Estimates, from a fitted model

# ML-estimated lattice thermal conductivity [W m⁻¹ K⁻¹]
SrGeSeS2: 1.33
CuEuAs2: 2.48
HgAg2GeTe4: 0.400
SrZn2Ga2: 4.04
CaCd2Bi2: 1.02
Bi2Ag2TeSe3: 0.416
Nd0.2125Tb0.6375Fe4Sb12: 1.13
Ga3Pr: 3.04
In0.23Sb1.77Te3: 0.69
CuIn0.56Al0.44Te2: 4.17
KSrSb [P63/mmc]: 1.24
LaMg2Pb2 [P-3m1]: 3.01
SmAgS2: 1.04
Nb0.731Ta0.129CoSb: 3.38
Ba0.92Fe4Sb10.836Sn1.204 [Im-3, cubic]: 1.62
Cu0.8Fe0.2Hf0.8As: 3.36
Bi9Ga6Cs11: 0.55
RuGe0.24Sb2Te0.76: 1.52
CoGe0.1P0.9: 8.3
Ba0.043Nb0.817CoSb: 3.73
Ni4HoCl8: 2.21
RuGe0.12Sb2S0.88: 1.76
MgZr(NiSb)2: 3.48
VNbSe5: 2.99
PdSn6Fe: 1.51
PtErSb: 3.08
Zn0.4855Cd0.2285Ga0.195S: 7.3
Eu5Al2Sb6: 1.15
ScAgSe2 [R3m]: 0.80
Au2Os6In7Nb3Yb: 3.03
Sr0.94Fe4In7.248Sb4.832: 1.45
FeSr3O5: 2.61